Approximate values from a learned model for possibly hypothetical materials.

ML-r2SCAN+rVV10 with HSE06 band edges run on film of SrRuO3(101) on YScO3(001), coincidence cell 2 (remark: this method failed a lab check) finished: electron barrier = 4.19 eV
an ML model of a dielectric-dependent hybrid with spin–orbit coupling run on junction between PbTi0.5Sn0.5O3 and SrHfO3, pseudomorphic on KTaO3(001) (remark: this method failed a lab check) finished: hole barrier from the first layer into the second = 1.19 eV
ML-r2SCAN+rVV10 run on orthorhombic perovskite BaTiO3(100) covered by RbNdO2(10-14) (remark: this method failed a lab check) finished: work of separation = 2.37 J/m²
ML-r2SCAN+rVV10 with HSE06 band edges run on WS2(0001) on Ag2BaS2(0001) finished: valence offset (film less substrate) = -0.22 eV
ML-r2SCAN meta-GGA run on Zr5InSn3 in P63/mcm, neutral vacant Sn site, Sn-rich regime finished: defect formation energy = 3.76 eV
ML-r2SCAN meta-GGA run on Zr6NiPt3Rh2W2 in P2/m finished: shear modulus = 65 GPa
ML-r2SCAN+rVV10 run on InBi(102) covered by MgTe(11-20) (remark: this method failed a lab check) finished: work of separation = 0.44 J/m²
ML-r2SCAN+rVV10 run on TiSi2(010) (Cmcm) covered by NbGa3(112), coincidence cell 3 (remark: this method failed a lab check) finished: work of separation = 3.07 J/m²
ML-r2SCAN+rVV10 with HSE06 band edges run on Cu3Au(111) in contact with AlF3(01−12) (rhombohedral trifluoride structure) finished: electron barrier = 2.10 eV
ML-r2SCAN meta-GGA run on Li8Ga3C18 in P3m1 finished: shear modulus = 76 GPa
ML-r2SCAN+rVV10 with HSE06 band edges run on film of PtSn2(111) on CaTiO3(100) (remark: this method failed a lab check) finished: electron barrier = 0.25 eV
ML-r2SCAN meta-GGA run on Ti10Al6Cr2AsPd8 in I4/mmm, (001) facet finished: work function = 4.40 eV
ML-HSE06 hybrid DFT run on RaCoOsO6 in P312 finished: electronic permittivity = 5.34
ML-r2SCAN+rVV10 run on P-3m1 Ta2C(10-10) on Fm-3m Ir2P(110) (remark: this method failed a lab check) finished: work of separation = 5.15 J/m²
ML-r2SCAN+rVV10 run on Rh(111) in contact with Y2SiO5(001) (X2 oxyorthosilicate structure) (remark: this method failed a lab check) finished: work of separation = 1.18 J/m²
ML-r2SCAN+rVV10 run on Na4HgI4 in I4/m finished: energy of formation = -1.21 eV per atom
ML-r2SCAN meta-GGA run on amorphous In75Ge10Si11Hf4 oxide (remark: a learned potential made the glass) finished: static dielectric constant = 14.3
ML-HSE06 with spin–orbit coupling run on junction between Ga0.9375Al0.0625N and In0.125Al0.25Ga0.625N, pseudomorphic on Al0.5Ga0.5N(0001) (remark: this method failed a lab check) finished: electron barrier from the first layer into the second = -0.18 eV
ML-r2SCAN+U run on YRuO4 in P2/c, (10-1) facet, from the bulk band edges finished: ionization potential = 6.27 eV
ML-HSE06 hybrid DFT run on Li3AgO2 in Ibam, H interstitial (remark: further charges may be stable) finished: transition level above valence band (+1/0) = 1.85 eV
ML-r2SCAN+rVV10 run on C15H14Br2N2O3 in P-1, neutral vacant O site, O-rich regime finished: defect formation energy = 1.97 eV
ML-r2SCAN meta-GGA run on SrIn10Sn5Ru2 in Immm finished: predicted band gap = 0.00 eV
ML-r2SCAN meta-GGA run on ZrCoZnIn in F-43m, (100) facet finished: work function = 4.16 eV
ML-DFT (PBEsol) run on Ca16Ta4Al3Sn9 in I4mm finished: bulk modulus = 44.6 GPa